- Ca3 Ni4 Sn7 (space group No. 12): ML-r2SCAN absorptive part of the interband relative permittivity at 5 eV 7.38
- As1 Co8 Ge2 (space group No. 187): ML-r2SCAN absorptive part of the interband relative permittivity at 5 eV 8.42
- LaVAl (space group P-62m): ML-r2SCAN absorptive part of the interband relative permittivity at 5 eV 6.89
- O1 Sb1 (space group No. 225): ML-r²SCAN+rVV10 absorptive part of the interband relative permittivity at 5 eV 2.12
- Ga1 N1 Y1 (space group No. 129): ML-r2SCAN absorptive part of the interband relative permittivity at 5 eV 6.79
- Al2 Ba1 Te1 V2 (space group No. 123): ML-r2SCAN absorptive part of the interband relative permittivity at 5 eV 7.56
- Ba1 Ni2 Tb2 (space group No. 127): ML-r2SCAN absorptive part of the interband relative permittivity at 5 eV 4.16
- ScMn4Cu4Au6 (space group P4mm): ML-r2SCAN absorptive part of the interband relative permittivity at 5 eV 6.60